Surrogate-model predictions

| compound | method | remark | work per unit area to separate the interface into two free surfaces [J/m^2] |
|---|---|---|---|
| Fm-3m Rh(111) on P-3m1 SrMg2Sb2(0001) | ML-predicted r2SCAN+rVV10 | this method failed a lab check: work of separation | 2.3 |
| Ag (111)/cubic GeTe (100) junction | ML-predicted r2SCAN+rVV10 | this method failed a lab check: work of separation | 1.1 |